Estimated by a model fitted to DFT

1. rock-salt magnesium oxide, complex of B incorporated on the Mg sublattice and As incorporated on the Mg sublattice: ML-HSE06 (remark: shallow levels aren't counted) transition level below conduction band (+3/+2) 4.64 eV
2. anatase (titanium dioxide), complex of a Ti vacancy and Te incorporated on the O sublattice: ML-HSE06 (remark: shallow levels aren't counted) transition level above valence band (+1/-2) 2.33 eV
3. wurtzite AlN (P63mc), Cl on N's site next to Fe on Al's site: estimated HSE06 binding energy (positive if they attract) (Fermi level at the conduction band's bottom) 1.07 eV
4. ZrSiO4 (I41/amd), C migration by the vacancy mechanism, zircon-type, on O's site, paired with a vacancy of O, charge -2: surrogate r²SCAN migration barrier 3.91 eV
5. IGZO (P2/m), complex of Ti incorporated on the In sublattice and Be incorporated on the Zn sublattice, ordered arrangement of the alloy atoms: ML-HSE06 binding energy (positive if they attract) (Be_Zn(+1) + Ti_In(+1) → Be_Zn–Ti_In(+2)) -0.23 eV
6. low quartz (silica), complex of a N interstitial and C incorporated on the Si sublattice: surrogate HSE06 binding energy (positive if they attract) (C_Si(0) + N_i(-1) → C_Si–N_i(-1)) 1.22 eV
7. HZO (Pc), complex of Mg incorporated on the Hf sublattice and Br incorporated on the O sublattice, ordered arrangement of the alloy atoms: estimated HSE06 binding energy (positive if they attract) (between neutral defects) 5.49 eV
8. 3C-silicon carbide (F4̄3m), diffusion of C-site Cl via C vacancies, net charge 0: ML-estimated HSE06 migration barrier 3.92 eV